Task: estimate the ML-r2SCAN meta-GGA result for a (20-21) slab of Ti2TaO2Ir (P-6m2).
Answer: E_vac − E_F 3.9 eV

Q: What does ML-r2SCAN meta-GGA give for a (101) slab of Li2CaYMgCu (P-4m2)?
A: The E_vac − E_F is 2.9 eV.